Surrogate-model predictions

## CrB-type NiB(110)/monoclinic Ga2O3(100)
ML-estimated r²SCAN+rVV10 results
remark: this method failed a lab check: work of separation
work of separation per unit area: 1.1 J/m2

## Pm-3m YbIn(100) on C2/c Cu6Sn5(001)
ML-estimated r²SCAN+rVV10 results
work of separation per unit area: 2.3 J/m2

## orthorhombic ScSi(010)/orthorhombic IrSi(010)
ML-estimated r²SCAN+rVV10 results
work of separation per unit area: 2.9 J/m2

## cubic ZrRh3(100)/trigonal La2O2S(01-11)
ML-estimated r²SCAN+rVV10 results
remark: this method failed a lab check: work of separation
work of separation per unit area: 1.7 J/m2